Machine-learning estimates for known or invented materials (not calculations).

| crystal | symmetry | system | functional | remark | donor level (+1/0) above Ev [eV] |
|---|---|---|---|---|---|
| iron orthoniobate | I4_1md, no. 109 | Si(Fe) | ML-r2SCAN with HSE06 band edges | further charges may be stable | 2.89 |
| Cs8SnSb4 | Fd-3m | In on Sn's site | ML-r2SCAN with HSE06 band edges | further charges may be stable | 0.22 |